Predictions of a model fitted to DFT for real and hypothetical materials (not calculations):

strontium orthogermanate (Sr2GeO4) in P-3m1 by ML-HSEsol => ΔEf -2.6 eV per atom
Ag2CdSe2SiTe2 in P1, (001) surface by ML-r²SCAN => ionisation energy 5.3 eV
C3ScZr4 in P63/mmc, (10-11) surface by ML-r²SCAN => specific surface energy 2.0 J/m²
zirconium diselenide (ZrSe2) in P-3m1, point defect N_Se, at the allowed chemical potentials that minimize its formation energy by ML-r2SCAN+rVV10 with HSE06 band edges (remark: further charges may be stable) => formation energy with the Fermi level at midgap 0.8 eV
AlClOsS in P3m1 by ML-r2SCAN+rVV10 => effective mass of electrons 0.7 m_e
Nd6NpO12 in R-3, (11-23) surface by ML-r²SCAN => specific surface energy 0.9 J/m²
Ga2AsP(110) contacted by TaB by ML-r²SCAN => areal energy density of the interface 1.8 J/m²
Cr2CuK2Li3O9 in P-1 by ML-r²SCAN (remark: without LO-TO splitting) => top zone-centre optical mode 921 cm-1